ML estimates for possibly hypothetical materials

an ML model of a dielectric-dependent hybrid + SOC predicts that a BiGaO3/Pb0.5Ba0.5HfO3 heterostructure grown on CaTiO3(001) (remark: this method failed a lab check) has a VBO (BiGaO3 − Ba0.5Pb0.5HfO3) of 0.30 eV.

ML-r²SCAN gives LuZn8Co15S32 [R3m, No. 160] a modulus of elasticity in shear of 57 GPa.

ML-r²SCAN gives a ZrCu5 contact on AlN(000-1) an interfacial energy σ of 1.71 J/m².

ML-r2SCAN+rVV10 gives Sn8H32N4O16W4 [P-1, No. 2] an effective mass of holes of 2.57 m_0.

ML-r2SCAN+U+rVV10 gives CaCu3O4 [P2/m, No. 10] a B0 of 116 GPa.

an ML model of a learned potential gives amorphous Ge35Si10Ga5Te29S21 a density ρ of 4.28 g/cc.

ML-r2SCAN, quasi-harmonic to first order predicts that BiPtSe [P2_13, No. 198] has an αV/3 at room temperature (r2SCAN) of 10.6 ×10⁻⁶ K⁻¹.

ML-r2SCAN+U predicts that LiInMo4O8 [F-43m, No. 216] has a predicted band gap of 2.29 eV.